Neural-network predictions for materials that may not exist (not calculations).

At the ML-r2SCAN+rVV10 level, Mo(110) on ZrO2(111) (baddeleyite structure) (remark: this method failed a lab check) shows a work of separation of 1.9 J/m². At the ML-r2SCAN+rVV10 level, the Be(0001)/HfC(110) (rock salt structure) interface (remark: this method failed a lab check) shows a work of separation of 3.9 J/m². According to ML-r2SCAN+rVV10, the Au(001)/Mg-ended KMgF3(001) (cubic perovskite structure) interface (remark: this method failed a lab check) has a work of separation of 0.5 J/m². At the ML-r2SCAN+rVV10 level, the CoAl(110)/TiO2(110) (brookite structure) interface (remark: this method failed a lab check) shows a work of separation of 1.2 J/m². According to ML-r2SCAN+rVV10, Cu3Au(111) on Nb2O5(100) (B-type pentoxide structure) (remark: this method failed a lab check) has a work of separation of 0.8 J/m². According to ML-r2SCAN+rVV10, Ir(111) on HfC(110) (rock salt structure) (remark: this method failed a lab check) has a work of separation of 5.1 J/m². According to ML-r2SCAN+rVV10, the Cu(001)/Si-ended Mo5Si3(110) (W5Si3 structure) interface (remark: this method failed a lab check) has a work of separation of 3.1 J/m². According to ML-r2SCAN+rVV10, the Cu(111)/AlF3(11−20) (rhombohedral trifluoride structure) interface (remark: this method failed a lab check) has a work of separation of 0.3 J/m².